Surrogate-model predictions

monoclinic HfO2, Ta_Hf substitutional defect next to Br at a site normally held by O by surrogate HSE06 -> pair binding energy (Br_O(+1) + Ta_Hf(+1) → Br_O–Ta_Hf(+2)) -0.17 eV
cuprite Cu2O, Ga_Cu substitution paired with a copper atom at an interstitial site by estimated HSE06 -> Fermi-level-dependent binding energy at the conduction band's bottom 0.42 eV
bixbyite Y2O3, Be_Y substitution paired with substitutional Zr on the Y sublattice by estimated HSE06 -> binding energy (attraction positive) for Be_Y(-1) + Zr_Y(-1) → Be_Y–Zr_Y(-2) 0.3 eV
monoclinic ZrO2, Lu replacing a Zr atom paired with Si replacing a Zr atom by ML-estimated HSE06 -> binding energy with the Fermi level at the host's own trapped hole's level 0.4 eV
HfZrO4 (space group Pc), Y_Zr substitutional defect paired with one Li atom in an interstitial position at nearest-neighbour distance, an ordered alloy by ML-estimated HSE06 -> binding energy (positive if they attract) (Fermi level at mid-gap) 0.21 eV
diamond cubic Si, Ag on Si's site next to P on Si's site by estimated HSE06 -> binding energy (positive if they attract) (Fermi level at mid-gap) 0.94 eV
rhombohedral LaAlO3, complex of B substituting for La and Hf at an Al site by surrogate HSE06 -> stabilization energy of the pair in B_La(-3) + Hf_Al(+1) → B_La–Hf_Al(-2) 1.15 eV
θ-Al2O3, single Fe atom replacing Al immediately neighbouring interstitial Fe by estimated HSE06 -> binding energy for Fe_Al(-1) + Fe_i(0) → Fe_Al–Fe_i(-1) 0.78 eV
α-quartz SiO2, Cu_i defect paired with the B_Si substitutional defect at nearest-neighbour distance by estimated HSE06 -> energy lowering upon pairing, B_Si(0) + Cu_i(+1) → B_Si–Cu_i(+1) 2.52 eV
hexagonal GaN, interstitial Ga atom in the first coordination shell of one F atom in place of a host N atom by estimated HSE06 -> binding energy at E_F = the valence band's top -2.47 eV
wurtzite BeO (space group P63mc), nearest-neighbor pair of a vacancy on the Be site and N substituting for O by ML-HSE06 -> binding energy of the +3 complex 4.54 eV
cubic BAs (space group F-43m), titanium atom occupying a boron site next to a K_i interstitial by ML-HSE06 -> complex binding energy for total charge 0 0.44 eV